Ti3Cd on amorphous Al2O3
functional: ML-DFT (r2SCAN)
remark: a learned potential made the glass
unrelaxed work of adhesion: 2.08 J/m²

amorphous Zr82Si13Cu5
functional: ML-DFT (r2SCAN)
remark: a learned potential made the glass
mass density ρ_m: 6.35 g cm⁻³

MgSc2O4 (space group Pnma), Mg/Sc site exchange, charge: 0
functional: ML-DFT (r2SCAN)
site-exchange energy for two neighboring atoms: 0.73 eV

ZnSiAsP (space group I212121), (001) surface, from the bulk band edges
functional: ML-hybrid DFT (HSE06)
VBM depth below vacuum: 5.84 eV

Sn(NO3)4 (space group P21/c)
functional: ML-r²SCAN+rVV10
effective mass of a hole (m*_h): 18.0 m_0

largely disordered TiW in contact with a-Al2O3, interfacial oxygen 4.5 nm⁻²
functional: ML-DFT (r2SCAN)
remark: a learned potential made the glass; this method failed a lab check
effective work function (EWF): 4.08 eV

La3Al2MoO9 (space group P-3m1), Mo diffusion via vacancies, ion charge: 2, path: the easiest
functional: ML-r²SCAN+U on a learned potential's paths
activation energy for migration: 3.45 eV

W alloyed with I (T = 450 K)
functional: ML-DFT (r2SCAN)
free energy of solute segregation to grain boundaries: -2.38 eV

Tl4KLiGa2F12 (space group R-3m)
functional: ML-DFT (r2SCAN)
modulus of elasticity in shear: 16.1 GPa

La4Sn5Si2 (space group P2/m)
functional: ML-r²SCAN, quasi-harmonic to first order
average linear CTE at 300 K (r2SCAN): 13.3 10⁻⁶/K

amorphous La0.51Ta0.49O0.974N0.677
functional: ML-r²SCAN+rVV10
remark: a learned potential made the glass
formation energy: -2.67 eV/atom

Fr2CoSe2 (space group Ibam)
functional: ML-r²SCAN+rVV10
m_e*: 6.6 m_0

Lu4Hf3S12 (space group C2/m)
functional: ML-r²SCAN and r²SCAN+rVV10
static dielectric constant ε_0: 17.3

RbErS2(10-14) (R-3m)/As2S3(010) (P21/c) interface
functional: ML-r²SCAN+rVV10 with HSE06 band edges
remark: 4f levels left out
barrier height for holes going from the film to the substrate: 0.76 eV

Mn2IrS6(100) surface (space group P-1)
functional: ML-r²SCAN+rVV10
surface formation energy: 0.20 J/m²

largely disordered AlCu in contact with a-Al2O3
functional: ML-DFT (r2SCAN)
remark: a learned potential made the glass; this method failed a lab check
effective work function (EWF): 3.81 eV

CuSO4 (space group Pnma)
functional: ML-r²SCAN+U and HSE06
static dielectric constant ε_0: 7.7

KGaTe2 (space group I4/mcm)
functional: ML-r²SCAN+rVV10
κ_L (avg., isotopically pure, 300 K, r2SCAN-BTE): 2.03 W/(m K)

Rh6GeSi(111) surface (space group P4/mmm)
functional: ML-DFT (r2SCAN)
WF: 4.70 eV

GaN(110) (F-43m) covered by LaRu2(111) (Fd-3m)
functional: ML-r²SCAN+rVV10 with HSE06 band edges
remark: this method failed a lab check
n-type Schottky barrier height: 0.96 eV

AlGaN (Al fraction 0.125)/MgZnO (Mg fraction 0.375) heterostructure, (0001) orientation, at the in-plane lattice constant of Cd0.1875Zn0.8125O
functional: ML-HSE06 with spin–orbit coupling
remark: this method failed a lab check
barrier height for holes going from the first layer to the second layer: 0.28 eV

AlCo3Ag4O8 (space group P-43m)
functional: ML-DFT (r2SCAN)
heat of formation: -1.06 eV/atom

CoTi in contact with a-SiO2
functional: ML-DFT (r2SCAN)
remark: a learned potential made the glass
unrelaxed work of adhesion: 2.29 J/m²

amorphous 57.6ZrO2·17.6Al2O3·24.7HfO2
functional: ML-DFT (r2SCAN)
remark: a learned potential made the glass
static dielectric constant ε_0: 18.5

LaBa in contact with a-Al2O3
functional: ML-DFT (r2SCAN)
remark: a learned potential made the glass
unrelaxed work of adhesion: 2.49 J/m²

amorphous Si0.8Sc0.09Ti0.06Ta0.05O1.344N0.424
functional: an ML model of a learned potential
ρ_mass: 2.90 g cm⁻³

amorphous 51.6SiO2·40.9MgO·7.5Sc2O3
functional: ML-DFT (r2SCAN)
remark: a learned potential made the glass
formation energy: -3.04 eV/atom

β-Al0.75In0.5Ga0.75O3/β-(Al0.375Ga0.625)2O3 heterostructure, (010) orientation, at the in-plane lattice constant of β-Al1.5In0.5O3
functional: an ML model of a dielectric-dependent hybrid with spin–orbit coupling
remark: this method failed a lab check
barrier height for electrons going from the first layer to the second layer: 0.84 eV

LaY11 (space group P6/mmm)
functional: ML-r²SCAN+rVV10
incompressibility: 39.4 GPa

SrCa2N2(011) surface (space group Ibca)
functional: ML-r²SCAN+U
surface formation energy: 0.86 J/m²

Mg2Zr3C2O3 (space group P3m1), neutral v(C), C-rich conditions
functional: ML-DFT (r2SCAN)
formation energy E_f: 2.59 eV

In2AsP (space group P-4m2), Bi(As), in the growth environment that most promotes this defect
functional: ML-r²SCAN+rVV10 with HSE06 band edges
remark: further charges may be stable
defect formation enthalpy with the Fermi energy at midgap: 0.73 eV